Predictions of a model fitted to DFT for materials that may not exist.

Task: estimate the ML-r2SCAN result for La₃Zn₄Cr₄InS₁₆ [P1̄, no. 2].
Answer: shear modulus 38.5 GPa

Q: What does ML-r2SCAN give for a-Ga–Ge–P (37 at.% Ga, 14 at.% Ge and 49 at.% P) (remark: a learned potential made the glass)?
A: The static dielectric constant is 15.2.

Q: What does ML-HSE06 give for Cd_Si in Ag₂CdSiTe₄ [Pmn2₁, no. 31] (remark: further charges may be stable)?
A: The transition level above valence band (+1/0) is 0.01 eV.

Task: estimate the ML-HSE06 with spin–orbit coupling result for the In₀.₃₇₅Ga₀.₆₂₅As/AlAs₀.₃₁₂₅Sb₀.₆₈₇₅ interface, pseudomorphic on InP(001) (remark: this method failed a lab check).
Answer: hole barrier from the first layer into the second -0.13 eV

Q: What does ML-HSE06 give for the (001) surface of GdSF [P4/nmm] (from the bulk band edges)?
A: The ionization potential is 7.15 eV.

Q: What does ML-r2SCAN give for a CuAl/InGaP₂(001) Schottky contact?
A: The interface energy is 0.80 J/m².

Q: What does ML-r2SCAN give for Au in Ta at 600 K?
A: The free energy of segregation to grain boundaries is -0.55 eV.

Task: estimate the ML-r2SCAN+rVV10 result for a neutral Ag vacancy in AgHgInSe3 [C2221] (Ag-rich).
Answer: defect formation energy 0.76 eV